NaNiPS<sub>4</sub> in I4/mcm, (211)-oriented surface by ML-DFT-r2SCAN → ionization potential 5.5 eV
Na2SrIr2 in I4/mmm, neutral Sr vacancy, Sr-rich by ML-DFT-r2SCAN → formation energy 2.3 eV
In<sub>0.5</sub>Al<sub>0.125</sub>Ga<sub>0.375</sub>As/Hg<sub>0.375</sub>Zn<sub>0.0625</sub>Mg<sub>0.5625</sub>Se grown on InP(110) by ML-HSE06 with spin–orbit coupling (remark: this method failed a lab check) → electron barrier from the first layer into the second 0.0 eV
interface between crystalline MoNb and a-Al<sub>2</sub>O<sub>3</sub>, with 4.5 interfacial O atoms per nm² by ML-DFT-r2SCAN (remark: a learned potential made the glass; this method failed a lab check) → effective work function 4.3 eV